{"compound": "LaGaAs", "space_group": "Pnma", "method": "ML-r2SCAN+rVV10", "largest principal value of ωp [eV]": 3.94}
{"compound": "AgPtTiTa", "space_group": "P4mm", "method": "ML-DFT (r2SCAN)", "R(450 nm) [%]": 53.2}